# Predictions of a model fitted to DFT (not calculations)

When MnGa2GeO6 in P-1 is calculated with ML-DFT-HSE06, the saturation magnetisation μ_0M_s is 0.000 T.

When Zr2Ni3Ag in C2/m, No. 12 is calculated with ML-DFT-r2SCAN, the cohesion energy is 4.98 eV atom⁻¹.